Properties predicted by machine learning for materials that may not exist

crystal, space group, case, theory, remark, transition level above valence band (0/-1) [eV]
Rb4ThMo4O16, C2/c, Ho replacing Th, ML-DD-RSH-CAM, further charges may be stable; 4f levels left out, 2.72